These calculated values have been blurred a little, so none is exact.

In approximate PBE0, the binding energy (positive if they attract) (Zr_Al(-1) + v_N(-1) → Zr_Al–v_N(-2)) associated with the Va_N–Zr_Al complex in w-aluminum nitride is about 3.54 eV.
Within approximate r2SCAN+rVV10, the work of separation for Zr3Ge(100) on FeP2(101) (remark: this method failed a lab check: work of separation) comes to 4.5 J/m².
The segregation energy per defect that approximate r2SCAN (VASP, on a learned potential's structure, cutoff ev: 450, mesh ang: 32) assigns to a Σ3(111) grain boundary in Cu with O at interstitial site 1 is about -0.14 eV.
Applied to the crystalline MoSc–a-ZrO2 interface (remark: a learned potential made the glass), approximate r2SCAN meta-GGA gives the unrelaxed work of separation as about 4.37 J/m².
Note on Cmc21 Ag2GeS3(100) on F-43m ScAuSn(110): work of separation with approximate r2SCAN+rVV10 is about 1.23 J/m².
Within the approximate r2SCAN meta-GGA approximation, the metastable transition level above valence band (+1/0) for the Va_P–Mg_Ga complex in zinc blende gallium(III) phosphide (F-43m, no. 216) takes the value 0.14 eV.
For the segregation energy at the deepest site of Te in W at 650 K, approximate r2SCAN meta-GGA yields -3.08 eV.
